Surrogate-model predictions for known or invented materials (not simulated directly):

crystal  symmetry  functional  refractive index in the long-wavelength limit
H28C9N27O4F4  #149  ML-r²SCAN+rVV10 shifted to the HSE06 gap  1.7
Ba8Cu3Sb2As3  #1  ML-r²SCAN+rVV10 shifted to the HSE06 gap  3.1
Ca4GeS5  #79  ML-r²SCAN+rVV10 shifted to the HSE06 gap  2.4
HfP2Se7  #70  ML-r²SCAN+rVV10 shifted to the HSE06 gap  2.7
C4H6N2O7WSr  #2  ML-r²SCAN+rVV10 shifted to the HSE06 gap  1.8
K3Sc3BeCo2Cl18  P-1  ML-r²SCAN+U+rVV10 shifted to the HSE06 gap  1.7
LaTlFe6Cu6O17  #12  ML-r²SCAN+U shifted to the HSE06 gap  2.4
Cs2PoCl6  #225  ML-r²SCAN shifted to the HSE06 gap + SOC  2.0
Cs2PdI2F4  I4/mmm  ML-r²SCAN+rVV10 shifted to the HSE06 gap  2.3
CaIO2N  Pmc21  ML-r²SCAN shifted to the HSE06 gap  1.9
La3Mn2Sb3O14  #166  ML-r²SCAN+U shifted to the HSE06 gap  2.0
LuWO4 (lutetium tungsten oxide)  #65  ML-r²SCAN+U shifted to the HSE06 gap  2.2
ZnSn2VO6  P21/c  ML-r²SCAN+U shifted to the HSE06 gap  2.2
Tl2CaNp2O7 (thallium calcium neptunium oxide)  #12  ML-r²SCAN+rVV10 shifted to the HSE06 gap  2.2
MgHgCr4O8 (magnesium mercury chromium oxide)  #216  ML-r²SCAN+U shifted to the HSE06 gap  2.1
TlSrLaBr6 (thallium strontium lanthanum bromide)  #163  ML-r²SCAN+rVV10 shifted to the HSE06 gap  1.8
SrAg2SnSe4  I222  ML-r²SCAN+rVV10 shifted to the HSE06 gap  2.8
SrCaSn2O6 (strontium calcium tin oxide)  #26  ML-r²SCAN shifted to the HSE06 gap  1.9
Rb2BaHfSe4 (rubidium barium hafnium selenide)  #10  ML-r²SCAN+rVV10 shifted to the HSE06 gap  2.3
GdPaS4 (gadolinium protactinium sulfide)  #12  ML-r²SCAN+rVV10 shifted to the HSE06 gap  2.6
Cs2Pt3S4  Fmmm  ML-r²SCAN+rVV10 shifted to the HSE06 gap  2.5
BaCa(SO4)2  #164  ML-r²SCAN shifted to the HSE06 gap  1.57
barium silicofluoride (BaSiF6)  #216  ML-r²SCAN shifted to the HSE06 gap  1.42
Rb3YBi2S6 (rubidium yttrium bismuth sulfide)  #12  ML-r²SCAN shifted to the HSE06 gap + SOC  2.6